Neural-network predictions for known or invented materials (not calculations)

[ML-r²SCAN+rVV10] amorphous Ta45Ti38Si17 oxide (remark: a learned potential made the glass): mass per unit volume = 5.48 g/cm³
[ML-DFT (r2SCAN)] Fe76Ti13Co11 glass (at.%) (remark: a learned potential made the glass): mass per unit volume = 7.36 g/cm³
[ML-r²SCAN+rVV10] Sb46Te30Se24 glass (at.%) (remark: a learned potential made the glass): mass per unit volume = 5.67 g/cm³
[ML-r²SCAN+rVV10] amorphous Al56Si31Sc13 oxynitride with 50% N (remark: a learned potential made the glass): mass per unit volume = 3.13 g/cm³
[ML-r²SCAN+rVV10] amorphous In47Zn40Bi13 oxide (remark: a learned potential made the glass): mass per unit volume = 6.78 g/cm³
[ML-r²SCAN+rVV10] Ga23Ge39Se38 glass (at.%) (remark: a learned potential made the glass): mass per unit volume = 4.98 g/cm³
[ML-r²SCAN+rVV10] Ga65Ge14Se21 glass (at.%) (remark: a learned potential made the glass): mass per unit volume = 5.24 g/cm³
[ML-r²SCAN+rVV10] Hf43Te57 glass (at.%) (remark: a learned potential made the glass): mass per unit volume = 8.87 g/cm³
[ML-r²SCAN+rVV10] Si0.82Zr0.18O1.263N0.491 glass (remark: a learned potential made the glass): mass per unit volume = 3.04 g/cm³
[ML-r²SCAN+rVV10] Si0.51B0.49O0.971N0.523 glass (remark: a learned potential made the glass): mass per unit volume = 2.22 g/cm³
[ML-r²SCAN+rVV10] (HfO2)0.628(Ta2O5)0.163(SiO2)0.209 glass (remark: a learned potential made the glass): mass per unit volume = 7.57 g/cm³
[ML-DFT (r2SCAN)] Ni81Y19 glass (at.%) (remark: a learned potential made the glass): mass per unit volume = 7.79 g/cm³
[ML-r²SCAN+rVV10] Si28As32S40 glass (at.%) (remark: a learned potential made the glass): mass per unit volume = 2.76 g/cm³
[ML-DFT (r2SCAN)] Co25Nb15Fe11Si49 glass (at.%) (remark: a learned potential made the glass): mass per unit volume = 6.50 g/cm³
[ML-DFT (r2SCAN)] amorphous Co54B27Hf12Al7 (remark: a learned potential made the glass): mass per unit volume = 9.06 g/cm³
[ML-r²SCAN+rVV10] Hf0.8La0.2O0.76N0.76 glass (remark: a learned potential made the glass): mass per unit volume = 9.13 g/cm³